Machine-learning estimates, not calculations

3C-carborundum, Na–C defect pair (Na_C–C_Si); ML-DFT-HSE06; binding energy (positive if they attract) (Fermi level at the valence band's top): 2.38 eV